tetragonal MgAc2S4 (space group I-42d) was studied in ML-r²SCAN, where its hole effective mass m_h* equals 1.20 m_e. NaSrAsS3 (space group P-3) was studied in ML-r²SCAN+D3, where its E_form equals -1.29 eV atom⁻¹.